{"formula": "BaF2(111) (Fm-3m) on an AlSb(110) (F-43m) substrate", "xc": "ML-r2SCAN+rVV10 with HSE06 band edges", "valence band step from AlSb to BaF2 [eV]": -5.81}